Estimates, from a fitted model

Columns: ML-estimated work function [eV]; ML-estimated hardness [GPa]; ML-estimated atomic volume [Å³ per atom]
Na0.04Sr0.96B6: 3.07 29.1 10.6
Yb2Sb7Co12: 4.27 6.7 15.8
B₀.₇O₀.₃: 4.93 27.9 8.0
BiSeCl: 5.16 0.79 27
Sr₂MnCuSeF₆: 4.49 3.16 15.6
Cu(SbS2)2: 5.24 1.27 23
calcium tin nitride (Ca₀.₂₈Sn₁.₇₂N₂): 4.59 10.0 14.9
CrPSe₄: 4.92 2.45 23
magnesium manganese phosphide (Mg₃MnP): 3.86 4.58 17.8
cesium copper iodide (Cs₄CuI₆): 3.96 0.51 46
sodium palladium bromide (Na₂PdBr₄): 4.86 0.77 29
TlBi₀.₂₄Sb₀.₇₆Te₂: 4.77 0.458 33
GaGeSe: 4.88 2.77 24
Sb₀.₉₂Bi₀.₀₈: 4.63 0.66 31
LuNO₃: 4.75 3.23 12.7
HfCo₃ intermetallic: 4.43 4.57 12.9
Y2B [R-3m]: 2.97 2.80 23
La0.73V2.27Mn2O7: 4.22 9.6 10.9
SrEr₃ intermetallic: 2.73 0.60 36
H₁.₉₂F₀.₀₈C: 4.86 1.40 8.2
gallium telluride (GaTe₃): 4.94 1.10 32
cesium lanthanum iodide (CsLaI₄): 3.87 0.59 47
chromium sulfide (CrS₂): 5.07 5.9 16.6
BSe: 5.28 5.5 16.4